Estimated by a model fitted to DFT

With ML-estimated r²SCAN+rVV10, we obtain for the rhombohedral PdCoO2(01-15)/hexagonal Be(0001) interface a work of separation of 3.48 J/m². Calculations on the tetragonal MnAl(001)/hexagonal MoP(0001) interface with ML-estimated r²SCAN+rVV10 yield a work of separation of 4.75 J/m². With ML-estimated r²SCAN+rVV10, we obtain for the orthorhombic ZrGe2(010)/trigonal Ge2Sb2Te5(0001) interface (remark: this method failed a lab check: work of separation) a work of separation of 1.23 J/m². With ML-estimated r²SCAN+rVV10, we obtain for the cubic LaRu2(111)/cubic SrHg(111) interface a work of separation of 2.02 J/m².